Machine-learning estimates, not calculations

PtAl(110) on rhombohedral Al2O3(01-12) by ML-r2SCAN+rVV10 (remark: this method failed a lab check: work of separation) -> separation work 1.9 J m-2